Task: estimate the ML-r2SCAN result for Ca8Ir2Au3 (Cmmm).
Answer: permittivity at 633 nm (ε1) -7.2

Task: estimate the ML-r2SCAN result for La6Ga2AgPd2 (Cmmm).
Answer: permittivity at 633 nm (ε1) -4.7